Surrogate-model predictions

ML-r²SCAN+rVV10 predicts that orthorhombic Ba2ZnAs2(010) on top of cubic PbS(100) has a work of separation (WoS) of 0.66 J/m^2. ML-r²SCAN+rVV10 gives a Bi(0001)/Sr-terminated cubic perovskite-type SrMoO3(001) stack (remark: this method has passed no lab check, and failed one on pairs that react) an interfacial cleavage energy of 0.71 J/m^2. ML-r²SCAN+rVV10 predicts that Pnma PtGe(001) on Ibam SiSe2(010) (remark: this method failed a lab check: work of separation) has a work of separation (WoS) of 0.35 J/m^2. ML-r²SCAN+rVV10 gives cubic Cu3NbS4(110) on top of cubic Cs2PbCl6(110) a work of separation (WoS) of 0.68 J/m^2. ML-r²SCAN+rVV10 gives body-centered cubic Mo(110) on top of orthorhombic CoGe2(110) a work of separation (WoS) of 4.23 J/m^2. ML-r²SCAN+rVV10 gives tetragonal AgYTe2(001) on top of β-CdUO4(010) a work of separation (WoS) of 0.84 J/m^2. ML-r²SCAN+rVV10 gives cubic YN(100) on top of cubic ZrO2(110) a work of separation (WoS) of 2.35 J/m^2. ML-r²SCAN+rVV10 gives tetragonal Cu2ZnSnSe4(100) on top of cubic MgAl2O4(100) a work of separation (WoS) of 1.29 J/m^2. ML-r²SCAN+rVV10 gives cubic ScAl3(111) on top of cubic CeO2(111) (remark: this method failed a lab check: work of separation) a work of separation (WoS) of 1.94 J/m^2. ML-r²SCAN+rVV10 gives normal spinel MgIn2S4(100) on top of cubic MgSe(100) a work of separation (WoS) of 0.41 J/m^2. ML-r²SCAN+rVV10 gives Pm-3m SrHg(100) on P42/mnm GeO2(101) (remark: this method failed a lab check: work of separation) a work of separation (WoS) of 3.32 J/m^2. ML-r²SCAN+rVV10 predicts that rhombohedral Sb(0001) on top of Co2Si-type Ni2Ge(001) has a work of separation (WoS) of 1.67 J/m^2. ML-r²SCAN+rVV10 gives hexagonal Zr3Al3C5(0001) on top of hexagonal V2AlC(0001) a work of separation (WoS) of 3.33 J/m^2. ML-r²SCAN+rVV10 gives hexagonal YCu5(0001) on top of rhombohedral GeSb2Te4(0001) (remark: this method failed a lab check: work of separation) a work of separation (WoS) of 1.45 J/m^2. ML-r²SCAN+rVV10 predicts that tetragonal Cr5B3(001) on top of orthorhombic Ir2Si(001) has a work of separation (WoS) of 5.27 J/m^2. ML-r²SCAN+rVV10 predicts that P42/n Zr3Si(100) on Pm-3m CsPbF3(100) (remark: this method failed a lab check: work of separation) has a work of separation (WoS) of 1.67 J/m^2.